- Sr0.5Pb0.5Sn0.75Ti0.25O3/PbHfO3 heterojunction, pseudomorphic on KNbO3(001): an ML model of a dielectric-dependent hybrid with spin–orbit coupling (remark: this method failed a lab check) electron barrier from the first layer into the second -0.85 eV